Wherever a method is named below, the value is a machine-learned estimate of what it would give, not a calculation or measurement. Some random noise has been added.

The ML-predicted HSE06 hybrid DFT binding energy (positive if they attract) (between neutral defects) for Ag on Si's site next to Cr on Si's site in diamond cubic Si (Fd-3m) is 0.2 eV.
The Eb (positive if bound) for neutral pair from neutral constituents for Al on Ge's site next to interstitial Cr in zinc-blende SiGe (F-43m, an ordered alloy), according to ML-predicted HSE06 hybrid DFT, is 1.52 eV.
For the Crᵢ–Scᵢ pair in zinc-blende Si₀.₅Ge₀.₅ (ordered alloy structure), we find the ML-predicted HSE06 hybrid DFT binding energy (positive if they attract) (between neutral defects) to be 1.0 eV.
Entry for Li on Si's site next to S on Si's site in zinc-blende SiGe (F-43m, an ordered alloy): ML-predicted HSE06 hybrid DFT complex binding energy (neutral defects, isolated defects minus complex) = 1.82 eV.
Turning to the Se–N complex ($\mathrm{Se_{Ge}}$–$\mathrm{N_{i}}$) in zinc-blende Si$_{0.5}$Ge$_{0.5}$ (F-43m, cubic, alloy with ordered site occupancy), the ML-predicted HSE06 hybrid DFT binding energy (positive = bound) for neutral defects amounts to about 1.2 eV.
Turning to the ZnV cluster in diamond cubic silicon with an extra titanium atom between lattice sites attached, the ML-predicted HSE06 hybrid DFT capture energy (drop in energy on adding one neutral interstitial to the neutral cluster) amounts to 2.91 eV.
ML-predicted HSE06 hybrid DFT | the Sb_Ge–Pd_i complex in zinc-blende Si0.5Ge0.5 (ordered alloy structure) | binding energy (energy cost of separating the pair) for neutral pair from neutral constituents | 0.60 eV
The ML-predicted HSE06 hybrid DFT result for the E<sub>b</sub> (energy released on pairing) for neutral defects of the Ca<sub>Ge</sub>–Ni<sub>Si</sub> pair in zincblende SiGe (ordered mixed crystal) is 2.14 eV.
